Values estimated by a neural network for materials that may not exist (not simulated directly)

We ran ML-r2SCAN meta-GGA on amorphous SiO2/HfO2 with a mixed-oxide dipole layer (75% In, 25% Sm) (remark: a learned potential made the glass; this method failed a lab check; the HfO2 is largely crystalline) and found that its threshold shift is -0.240 V. When a dilute Co dopant in Nb is calculated with ML-r2SCAN meta-GGA, the heat of solution from its element is 0.27 eV. We ran ML-r2SCAN meta-GGA on amorphous As8S84Se8 (remark: a learned potential made the glass) and found that its static dielectric constant is 5.29. When the Ir (001)/SiC (11−20) (4H type) interface is calculated with ML-r²SCAN+rVV10 with HSE06 band edges, the electron barrier is 1.78 eV. When the O_{i} defect in orthorhombic CaFe2O4 (Pna21, no. 33) is calculated with ML-r²SCAN with HSE06 band edges (remark: further charges may be stable), the transition level above valence band (+1/0) is 0.90 eV. We ran ML-r²SCAN+rVV10 with HSE06 band edges on Au (100)/AlInP2 (100) [zincblende (110)] (remark: this method failed a lab check) and found that its electron barrier is 1.16 eV. We ran ML-r²SCAN+rVV10 with HSE06 band edges on the LiCl (100)/CaCN2 (01-12) heterointerface and found that its valence offset (film less substrate) is -1.85 eV. We ran ML-r²SCAN with hybrid band edges on Ga0.9Be0.1O1.45 deposited on 4H-SiC (remark: a learned potential made the glass; this method failed a lab check) and found that its electron barrier is -0.88 eV. We ran ML-r2SCAN meta-GGA on NaLaSc2S5 (I4/m) and found that its shear modulus is 31.5 GPa. We ran ML-HSE06 hybrid DFT on tetragonal CsTl4InCo4Ge5O20 (P-4, no. 81) and found that its static dielectric constant is 12.9. We ran ML-r2SCAN meta-GGA on the (301) surface of Ta7S8TlC16 (P4/mbm) and found that its surface energy is 0.20 J/m². We ran ML-r2SCAN meta-GGA on the orthorhombic CaInGaS4(010) surface (Cmcm, no. 63) (from the bulk band edges) and found that its ionization potential is 6.97 eV. When monoclinic LiZn2Mn3O8 (C2/m, no. 12) is calculated with ML-r²SCAN+U, the static dielectric constant is 12.9. We ran ML-r²SCAN+rVV10 on P63/mmc Mg(10-10) on Fd-3m TiW(111) [bcc (111)] (remark: this method failed a lab check) and found that its work of separation is 2.92 J/m². When amorphous Fe93B3Hf4 is calculated with ML-r2SCAN meta-GGA (remark: a learned potential made the glass; the modulus is about 15% above a fully relaxed glass's), the Young's modulus is 144 GPa. When orthorhombic Sn(OH)Br (P212121, no. 19) is calculated with ML-r2SCAN meta-GGA, the formation energy is -1.07 eV per atom. We ran an ML model of the study of adsorption in HSE06 (starting from r²SCAN's structures) on the triclinic C24H32Lu2O22(001) surface (P-1, no. 2) and found that its adsorption energy of H2O by HSE06 is -0.63 eV. We ran ML-r2SCAN meta-GGA on the orthorhombic EuMgGa4Ge2(001) surface (Immm, no. 71) and found that its work function is 3.56 eV. When the (11-20) surface of HfO2 (P-3m1) (from the bulk band edges) is calculated with ML-r2SCAN meta-GGA, the ionization potential is 6.45 eV. When interstitial Cl in Ba2ZnGe2O7 (P-421m) (in the growth that favours it most) is calculated with ML-r²SCAN with HSE06 band edges (remark: further charges may be stable), the formation energy with Fermi level in mid gap is 2.26 eV. When BaSiO3 (001) covered by Sb2Se3 (101), coincidence cell 2 is calculated with ML-r²SCAN+rVV10 (remark: this method failed a lab check), the work of separation is 0.33 J/m². When the cubic GeTe (100)/CaMg2As2 (0001) heterointerface is calculated with ML-r²SCAN+rVV10 with HSE06 band edges, the valence offset (film less substrate) is 0.45 eV. When C16H22Cl2P2 (P-1) is calculated with ML-r²SCAN+rVV10, the mean electron effective mass is 4.0 electron masses. We ran ML-r²SCAN with hybrid band edges on amorphous B0.7Sr0.3O1.35 on GaN (remark: a learned potential made the glass; this method failed a lab check) and found that its electron barrier is 3.09 eV.